Machine-learning estimates, not calculations

We ran ML-predicted HSE on an oxygen monovacancy neighboring a lutetium substitutional on hafnium (VO–LuHf) in hafnium dioxide (HfO$_2$) [Pca2$_1$, No. 29] and found that its E$_{bind}$ (positive if bound) for Lu$_{\mathrm{Hf}}$[-] + V$_{\mathrm{O}}$[2+] → (Lu$_{\mathrm{Hf}}$–V$_{\mathrm{O}}$)[+] is 0.72 eV.